Formula	Method	Unrelaxed work of separation W$_{sep}$ [J m⁻²]
monolayer HfSe2 on Pd(111)	ML-r2SCAN+rVV10	1.23
niobium diselenide/monolayer molybdenum disulfide junction	ML-r2SCAN+rVV10	0.30
monolayer GaSe on As(01-12)	ML-r2SCAN+rVV10	0.30
nickel disilicide (110)/monolayer α-In$_{2}$Se$_{3}$ (tetrahedral indium down) junction	ML-r2SCAN+rVV10	0.33
monolayer WS2 on Ag(100)	ML-r2SCAN+rVV10	0.68
monolayer WSi2N4 on CoSi2(110)	ML-r2SCAN+rVV10	0.35
platinum(100)/monolayer lead iodide junction	ML-r2SCAN+rVV10	1.54
tin(100)/monolayer tin monoxide junction	ML-r2SCAN+rVV10	0.36